Within ML-r2SCAN+rVV10 with HSE06 band edges, 1L-WSSe (Se side down)/Ti2CCl2 (remark: this method failed a lab check) is found to have a Schottky barrier Φn of 1.45 eV.

The neutral Vac_H defect in Hf2CH in R-3m (in the hydrogen-rich limit) was studied in ML-r²SCAN, where its formation energy equals 1.48 eV.

Within ML-r²SCAN, Ga27Mg68Mo5 glass (remark: a learned potential made the glass) is found to have a mass per unit volume of 3.09 g/cm3.

Within ML-r²SCAN, LiNbSiO5 in P2_1/c is found to have a shear modulus of 61 GPa.

Within ML-r2SCAN+rVV10, the IrGeTe3 bilayer (remark: this method failed a lab check) is found to have a work of separation W_sep of 0.397 J m⁻².

Within ML-r2SCAN+D3, Ge22Se8Te70 glass (remark: a learned potential made the glass) is found to have a formation energy of 0.05 eV atom⁻¹.

Within ML-r2SCAN+U, Sn5Cr8O22 in P1 is found to have an electron effective mass of 1.42 m0.

Na4MgSiAsP7 in P2_1/m was studied in ML-r²SCAN, where its ε∞ equals 6.88.

the LaRh2/CdS (0001) interface was studied in ML-r²SCAN, where its interfacial energy per unit area (γ_int) equals -1.02 J m⁻².

1L-SnS2/TaSe2 was studied in ML-r2SCAN+rVV10, where its unrelaxed separation energy per unit area equals 0.24 J m⁻².

Within ML-r²SCAN, Sc2Zr3Si4 in P2_1/c is found to have a heat of formation of -0.94 eV atom⁻¹.

Within ML-r2SCAN+rVV10, Cs7Sm14Cu7SiSe29 in P-4 (temperature: 300) is found to have a directionally averaged lattice thermal conductivity κl at 300 K for a monoisotopic composition (Peierls–Boltzmann equation, r2SCAN) of 0.77 W m-1 K-1.

a (10-11)-oriented Sr3Lu4O9 surface in R32 (from the bulk band edges) was studied in ML-r²SCAN, where its ionization potential equals 5.02 eV.

Within ML-r²SCAN, TiRhPtGe in I4mm is found to have a plasma frequency of 3.33 eV.

a bcc V (110)/ε-GaSe (0001) junction was studied in ML-r2SCAN+rVV10 (remark: this method failed a lab check), where its W_sep equals 1.60 J m⁻².

the Ru2Si/AlP (001) interface was studied in ML-r²SCAN, where its interfacial energy per unit area (γ_int) equals 0.96 J m⁻².